Estimated by a model fitted to DFT

We ran surrogate r²SCAN+rVV10 on P42/mnm TiO2(100) deposited on Pmn21 Cu2CdSiS4(010) and found that its work of separation per unit area is 0.28 J/m². We ran surrogate r²SCAN+rVV10 on Fm-3m HoTe(100) deposited on Fd-3m C(111) (remark: this method failed a lab check: work of separation) and found that its work of separation per unit area is 2.49 J/m². We ran surrogate r²SCAN+rVV10 on Pm-3m SmRh(110) deposited on Pm-3n V3Ge(110) and found that its work of separation per unit area is 3.87 J/m². We ran surrogate r²SCAN+rVV10 on P63/mmc Ti(10-10) deposited on Pm-3m HfIr3(100) and found that its work of separation per unit area is 6.53 J/m².